{"formula": "Ca3PdAu", "sg": "P-1", "xc": "ML-r2SCAN", "ΔHf [eV/atom]": -0.64}